{"formula": "Zr3Zn4Sn2", "sg": "C2/m", "xc": "ML-PBEsol with spin–orbit coupling", "electron-phonon resistivity at 300 K [micro-ohm cm]": 38.1}
{"formula": "CaNiPtSi2", "sg": "I-4m2", "xc": "ML-DFT-r2SCAN", "Drude plasma frequency [eV]": 5.12}
{"formula": "In0.5625Al0.4375As0.3125P0.6875/In0.625Al0.3125Ga0.0625P heterojunction, coherently strained to (001)-oriented InP", "xc": "ML-HSE06 with spin–orbit coupling", "remark": "this method failed a lab check", "valence band lineup (first layer measured from the second layer) [eV]": 0.05}
{"formula": "TiB2W", "sg": "Pmmn", "xc": "ML-r2SCAN, quasi-harmonic to first order", "average linear CTE at 300 K (r2SCAN) [ppm/K]": 5.1}
{"formula": "Sb(0001)/Ta-ended Ta2B(001) (CuAl2 type)", "xc": "ML-r2SCAN+rVV10", "remark": "this method failed a lab check", "ideal work of separation [J/m2]": 2.21}
{"formula": "Al0.125Ga0.875As0.375Sb0.625/AlSb0.375As0.625 heterojunction, coherently strained to (110)-oriented Ge0.90625Sn0.09375", "xc": "ML-HSE06 with spin–orbit coupling", "remark": "this method failed a lab check", "valence band lineup (first layer measured from the second layer) [eV]": 0.65}
{"formula": "NaCd(HPO4)F", "sg": "Amm2", "xc": "ML-r2SCAN+rVV10", "predicted E_g [eV]": 4.08}
{"formula": "In2BiSb3Te7O4", "sg": "P-4", "xc": "ML-r2SCAN+rVV10", "remark": "without LO-TO splitting", "highest phonon wavenumber at q = 0 (without LO–TO splitting) [cm⁻¹]": 568}
{"formula": "iron mononitride (FeN)", "sg": "P6_3mc", "case": "point defect N_Fe", "xc": "ML-r2SCAN with HSE06 band edges", "remark": "further charges may be stable", "E(+/0) - E_VBM [eV]": 1.03}
{"formula": "LiAlB4", "sg": "P6/mmm", "case": "(0001) surface plane", "xc": "ML-DFT-r2SCAN", "γ_surf [J/m2]": 1.06}
{"formula": "MnCr3Se8", "sg": "R-3m", "xc": "ML-r2SCAN+rVV10", "predicted E_g [eV]": 0.00}
{"formula": "ZrIr3 deposited on Ge(100)", "xc": "ML-r2SCAN with HSE06 band edges", "remark": "this method failed a lab check", "n-type Schottky barrier [eV]": 0.51}